crystal	space group	theory	elastic shear modulus [GPa]
Ag8GaAl7O16	P1	ML-r²SCAN	29.2